Surrogate-model predictions

Task: estimate the ML-hybrid DFT (HSE06) result for the complex formed by Cr in an interstitial position and a substitutional Fe impurity at the Ga site in GaN.
Answer: association energy for Fe$_\text{Ga}$ (q = 0) + Cr$_\text{i}$ (q = +3) ⇌ (Fe$_\text{Ga}$–Cr$_\text{i}$) (q = +3) (positive means attraction) 0.34 eV

Task: estimate the ML-predicted hybrid DFT (HSE06) result for P on O's site next to interstitial Li in theta-Al2O3 [C2/m].
Answer: association energy for E$_{F}$ = E$_{v}$ + E$_{g}$/2 (positive means attraction) 0.96 eV

Q: What does surrogate hybrid DFT (HSE06) give for the complex formed by N in an interstitial position and substitutional B in Si?
A: The association energy for neutral defects (positive means attraction) is 1.73 eV.

Q: What does ML-hybrid DFT (HSE06) give for the complex formed by Cu in an interstitial position and a substitutional Br impurity at the O site in polar orthorhombic HfO$_{2}$ [Pca2$_{1}$] (remark: shallow levels aren't counted)?
A: The transition level (0/2−) above E$_{v}$ is 5.27 eV.

Task: estimate the estimated hybrid DFT (HSE06) result for Ta$_\text{i}$ migration in bulk 2H-WSe$_{2}$ [P6$_{3}$/mmc] (doubly positive).
Answer: migration barrier 1.85 eV

Task: estimate the estimated hybrid DFT (HSE06) result for the complex formed by a substitutional S impurity at the C site and a substitutional Be impurity at the C site in 4H-SiC (remark: shallow levels aren't counted).
Answer: donor level (+/0) above E$_{v}$ 0.75 eV

Q: What does ML-hybrid DFT (HSE06) give for S on C's site next to interstitial Ni in C [Fd-3m] (remark: shallow levels aren't counted)?
A: The double acceptor level (−/2−) below E$_{c}$ is 0.11 eV.

Q: What does surrogate hybrid DFT (HSE06) give for Nb on Zr's site next to Zn on Zr's site in monoclinic ZrO2 [P21/c]?
A: The association energy for Nb$_\text{Zr}$ (q = -1) + Zn$_\text{Zr}$ (q = -2) ⇌ (Nb$_\text{Zr}$–Zn$_\text{Zr}$) (q = -3) (positive means attraction) is -0.23 eV.

Task: estimate the ML-estimated hybrid DFT (HSE06) result for the complex formed by Cl in an interstitial position and B on the N site in h-BN.
Answer: association energy for n-type limit, E$_{F}$ = E$_{c}$ (positive means attraction) 0.44 eV

Q: What does ML-estimated hybrid DFT (HSE06) give for the complex formed by Ni in an interstitial position and Cl in an interstitial position in 2H-MoS$_{2}$ [P6$_{3}$/mmc]?
A: The association energy for Cl$_\text{i}$ (q = -1) + Ni$_\text{i}$ (q = 0) ⇌ (Cl$_\text{i}$–Ni$_\text{i}$) (q = -1) (positive means attraction) is 0.38 eV.

Task: estimate the estimated hybrid DFT (HSE06) result for N on P's site next to a vacancy of In in zinc-blende InP [F-43m].
Answer: association energy for N$_\text{P}$ (q = 0) + Vac$_\text{In}$ (q = 0) ⇌ (N$_\text{P}$–Vac$_\text{In}$) (q = 0) (positive means attraction) 0.16 eV

Task: estimate the ML-predicted hybrid DFT (HSE06) result for the complex formed by an O vacancy defect and a substitutional Te impurity at the O site in alpha-quartz SiO$_{2}$ [P3$_{2}$21] (remark: shallow levels aren't counted).
Answer: acceptor level (0/−) above E$_{v}$ 7.16 eV

Task: estimate the ML-estimated hybrid DFT (HSE06) result for the complex formed by a substitutional Nb impurity at the Ga site and a substitutional F impurity at the Sb site in GaSb (remark: shallow levels aren't counted).
Answer: transition level (2+/0) above E$_{v}$ 0.24 eV

Q: What does ML-predicted hybrid DFT (HSE06) give for the complex formed by Cl in an interstitial position and a substitutional C impurity at the O site in bixbyite In$_{2}$O$_{3}$ [Ia$\bar{3}$]?
A: The association energy for C$_\text{O}$ (q = +5) + Cl$_\text{i}$ (q = +1) ⇌ (C$_\text{O}$–Cl$_\text{i}$) (q = +6) (positive means attraction) is -1.34 eV.

Task: estimate the ML-hybrid DFT (HSE06) result for B on Ge's site next to Te on O's site in rutile GeO2 [P42/mnm].
Answer: association energy for B$_\text{Ge}$ (q = -1) + Te$_\text{O}$ (q = +2) ⇌ (B$_\text{Ge}$–Te$_\text{O}$) (q = +1) (positive means attraction) 2.5 eV

Q: What does estimated hybrid DFT (HSE06) give for the complex formed by substitutional I and substitutional Bi in Ge?
A: The association energy for Bi$_\text{Ge}$ (q = +1) + I$_\text{Ge}$ (q = +1) + 2 e⁻ ⇌ (Bi$_\text{Ge}$–I$_\text{Ge}$) (q = 0) (positive means attraction) is 0.9 eV.

Q: What does surrogate hybrid DFT (HSE06) give for B on La's site next to N on O's site in hexagonal La2O3 [P-3m1] (remark: shallow levels aren't counted)?
A: The transition level (2+/−) above E$_{v}$ is 2.35 eV.

Task: estimate the estimated hybrid DFT (HSE06) result for the complex formed by a substitutional Hf impurity at the Si site and a substitutional Fe impurity at the Si site in β-Si$_{3}$N$_{4}$.
Answer: association energy for Fe$_\text{Si}$ (q = -2) + Hf$_\text{Si}$ (q = 0) ⇌ (Fe$_\text{Si}$–Hf$_\text{Si}$) (q = -2) (positive means attraction) 0.46 eV

Task: estimate the ML-estimated hybrid DFT (HSE06) result for the complex formed by a substitutional Si impurity at the N site and a substitutional S impurity at the N site in AlN (remark: shallow levels aren't counted).
Answer: transition level (4+/3+) below E$_{c}$ 5.17 eV

Task: estimate the ML-hybrid DFT (HSE06) result for the complex formed by H in an interstitial position and a substitutional Mn impurity at the Sc site in C-type Sc$_{2}$O$_{3}$.
Answer: association energy for Mn$_\text{Sc}$ (q = -1) + H$_\text{i}$ (q = +1) ⇌ (Mn$_\text{Sc}$–H$_\text{i}$) (q = 0) (positive means attraction) 0.65 eV

Task: estimate the estimated hybrid DFT (HSE06) result for interstitial K next to interstitial Na in anatase TiO2 [I41/amd].
Answer: association energy for K$_\text{i}$ (q = +1) + Na$_\text{i}$ (q = +1) ⇌ (K$_\text{i}$–Na$_\text{i}$) (q = +2) (positive means attraction) -0.04 eV

Task: estimate the estimated hybrid DFT (HSE06) result for the complex formed by Li in an interstitial position and a substitutional Ti impurity at the Ga site in monoclinic Ga$_{2}$O$_{3}$.
Answer: association energy for neutral defects (positive means attraction) 0.03 eV

Task: estimate the estimated hybrid DFT (HSE06) result for O on Zr's site next to Y on Hf's site in HfZrO4 [Pc] (an ordered alloy) (remark: shallow levels aren't counted).
Answer: transition level (4−/5−) above E$_{v}$ 4.36 eV

Task: estimate the surrogate hybrid DFT (HSE06) result for the complex formed by a substitutional Zn impurity at the Ga site and a substitutional La impurity at the Ga site in GaAs (remark: shallow levels aren't counted).
Answer: acceptor level (0/−) above E$_{v}$ 0.1 eV